{"formula": "rubidium magnesium hydride (Rb2MgH4)", "sg": "I4/mmm", "xc": "ML-DFT (r2SCAN)", "ab-plane effective electron mass [m₀]": 0.47}
{"formula": "radium niobium oxide (RaNb2O6)", "sg": "Pmma", "case": "(010) facet", "xc": "ML-DFT (r2SCAN)", "predicted E_gap at the surface [eV]": 2.46}
{"formula": "Au2Zn2Sn intermetallic", "sg": "I4/mmm", "xc": "ML-DFT (r2SCAN)", "luminous transmittance of a 10 nm thick film [%]": 17.7}
{"formula": "HfIn3Au2 intermetallic", "sg": "P6/mmm", "xc": "ML-DFT (r2SCAN)", "spectral reflectance R(λ) at 633 nm [%]": 62.8}